B3 BeTe (110) on a cubic GaSb (110) substrate | ML-r2SCAN+rVV10 with HSE06 band edges | valence offset (film less substrate) -0.88 eV
(001)-oriented Cs4AgPO4 surface in P21/c, from the bulk band edges | ML-HSE06 | ionization potential 2.29 eV
K4Zn3CuF12 in P-1 | ML-r2SCAN | mean electron mass 14.4 electron masses
Ti7GeO16 in Cm, point defect Ge(Ti), in the growth that favours it most | ML-r2SCAN with HSE06 band edges (remark: further charges may be stable) | formation energy with Fermi level in mid gap 0.13 eV
Tl2KTe3I in Cm | ML-r2SCAN+rVV10 | bulk modulus 16.3 GPa
Sr5As2S2 in Cmcm | ML-r2SCAN+rVV10 | mean lattice thermal conductivity with one isotope of each element at 300 K by the Boltzmann equation in r2SCAN 1.55 W/(m K)
Sm3Eu3GaCo6Si in P1, Sm/Ga site exchange, charge: 0 | ML-r2SCAN | energy to exchange two nearby atoms 1.58 eV
amorphous Se54Fe46 oxide | ML-r2SCAN+rVV10 (remark: a learned potential made the glass) | Young's modulus 48.0 GPa
IWO glass (In:W = 67:33) | ML-r2SCAN+rVV10 (remark: a learned potential made the glass) | formation energy -1.99 eV/atom
FeAl2Ge in P2/m | ML-r2SCAN | mean linear thermal expansion at 300 K 12.6 ppm/K
germanium-silicon-tellurium glass (17 at.% Ge, 18 at.% Si and 65 at.% Te) | an ML model of a learned potential | density 4.71 g/cm³
GaPI in P-1, neutral point defect Vac(I), I-rich | ML-r2SCAN+rVV10 | defect formation energy 2.00 eV
Cu2TaGe2 in P21/m, (11-2) surface | ML-RPBE | adsorption energy of N by RPBE -0.54 eV
Ba2GaSi2Pd4 in Pmmn | ML-r2SCAN | bulk modulus 69 GPa
WTeSe in P63mc, point defect H(i) | an ML model of the study of a defect (r2SCAN+rVV10, against HSE06's band edges) (remark: further charges may be stable) | defect's formation energy in mid-gap, under the growth that favours it 1.31 eV
Ca3Ge4Se7 in R3, carriers: holes | ML-HSE06 with spin-orbit coupling where it matters, averaged at 300 K, over all directions | mean hole mass in HSE06 0.64 mₑ
Sc4In2BN in P-3m1 | ML-r2SCAN | plasma frequency 3.66 eV
Sc-doped SiO2 glass (15 cation % Sc) | ML-r2SCAN (remark: a learned potential made the glass) | formation energy -3.00 eV/atom
LaTa4TiGe2 in Cmcm | ML-r2SCAN | plasma frequency 2.87 eV
CaLaAuTe3 in Cmcm | ML-r2SCAN+rVV10 (remark: without LO-TO splitting) | top optical phonon 162 cm⁻¹
Al-Ba-O glass (cation ratio Al:Ba = 73:27) | ML-r2SCAN+rVV10 (remark: a learned potential made the glass) | density 3.80 g/cm³
AuIn2 on H-terminated diamond(110) | ML-r2SCAN with HSE06 band edges (remark: this method failed a lab check) | electron barrier 4.91 eV
Pd, Ru as a dilute alloying solute | ML-r2SCAN | heat of solution from its element 0.49 eV
Tb10Cr2Sn6Ge in P63/mcm, (10-12) surface | ML-r2SCAN+rVV10 | work function 3.50 eV
(10-1)-oriented Mg3Ti8Mn2N12 surface in P21/m | ML-r2SCAN | surface energy 1.30 J/m²
non-crystalline cobalt-yttrium-lanthanum (75 at.% Co, 15 at.% Y and 10 at.% La) | ML-r2SCAN (remark: a learned potential made the glass) | formation energy 0.04 eV/atom
C5H7N3 in P212121 | ML-HSE06 | predicted band gap 4.80 eV
In0.1875Al0.25Ga0.5625As/In0.3125Ga0.6875As on GaP(001) | ML-HSE06 with spin–orbit coupling (remark: this method failed a lab check) | hole barrier from the first layer into the second -0.20 eV
K3ErCl6 in P21/c | ML-r2SCAN+rVV10 | hole mass 11.5 m_e
(01-12)-oriented Ni2AgCu2Al5 surface in P3m1 | ML-r2SCAN | adsorption energy of O by r2SCAN -1.31 eV
non-crystalline cobalt-tantalum-hafnium (79 at.% Co, 12 at.% Ta and 9 at.% Hf) | ML-r2SCAN (remark: a learned potential made the glass) | density 11.19 g/cm³
VIr3 on an InAlP2 (001) substrate | ML-r2SCAN with HSE06 band edges (remark: this method failed a lab check) | electron barrier 1.06 eV